{"compound": "RuTe2(100) [Pa-3] on Na2Se(110) [Fm-3m]", "method": "ML-r2SCAN+rVV10 with HSE06 band edges", "VBO (RuTe2 − Na2Se) [eV]": 0.80}
{"compound": "Ti5In2Sn(100) surface", "space_group": "I4/mmm", "method": "ML-RPBE", "adsorption energy of atomic hydrogen at the GGA-RPBE level [eV]": -1.01}
{"compound": "KLaTiNbO6", "space_group": "F-43m", "method": "ML-r2SCAN, from the Fermi surface", "average plasma frequency [eV]": 3.46}
{"compound": "Nb4Fe2N", "space_group": "Fd-3m", "system": "(211) surface", "method": "ML-r²SCAN", "WF [eV]": 3.77}